- rhombohedral CaMg2Mo2N18Ta4W3 in R3m, no. 160: ML-r²SCAN compression modulus 240 GPa